Surrogate-model predictions for real and hypothetical materials (not first-principles results).

## Cl6H8O2Pd (P2_1/c)
ML-r2SCAN+rVV10 shifted to the HSE06 gap results
optical absorption edge at 10 μm⁻¹ (direct transitions only): 2.99 eV

## MgI2(0001) with a rhombohedral Ga2O3(0001) overlayer
ML-r2SCAN+rVV10 results
shortest interatomic distance across the interface: 3.05 Å

## Ca2O6RuTi (P-1)
ML-r2SCAN+U shifted to the HSE06 gap results
optical anisotropy Δn in the long-wavelength limit: 0.149

## GeHfO4 (P2/c), neutral O vacancy (VO)
ML-r2SCAN meta-GGA results
change in net spin moment caused by a single vacancy: 0.002 μB

## In9Te6Zn (I4/m)
ML-r2SCAN+rVV10 results
lowest volume plasmon energy Ep: 13.3 eV

## Fe4SiZr (F-43m)
ML-r2SCAN meta-GGA results
remark: probably metallic, and in good metals electrons carry most of the heat
minimum lattice thermal conductivity: 1.19 W/m-K

## FrRuO3N (Pnma)
ML-r2SCAN meta-GGA results
compressional wave velocity: 2.36 km/s

## MnO5Pt2 (Pbcn), at 300 K
ML-r2SCAN+U results
thermal-conductivity-weighted median phonon group velocity: 2.78 km/s

## CSr (C2/m)
ML-r2SCAN+rVV10 results
imaginary dielectric function ε2 (interband only) at 1 eV: 7.9

## Ti2MnH15C19ClO10 (P-1)
ML-r2SCAN+rVV10 shifted to the HSE06 gap results
predicted onset–gap separation (E_onset − E_gap): 0.041 eV

## Cr2O6Tb (P-31m)
ML-r2SCAN+U results
remark: 4f moments left out
transport spin polarization: 100 %

## S20Sn7Ti3 (Cmmm)
ML-r2SCAN meta-GGA results
electronic contribution to the polarizability: 85 Å³ per formula unit